Output of a DFT surrogate for possibly hypothetical materials:

ML-DFT (r2SCAN) run on Ag₂Nd₂OS₃ (Cm) finished: hole Fröhlich parameter αh = 1.70
ML-DFT (r2SCAN) run on TaTl₃Se₃S (R3m) finished: hole Fröhlich parameter αh = 1.93
ML-DFT (r2SCAN) run on KAs₃F₁₀ (P6₃) finished: hole Fröhlich parameter αh = 14.2
ML-DFT (r2SCAN) run on MgFe2F8 (P21/c) finished: hole Fröhlich parameter αh = 11.4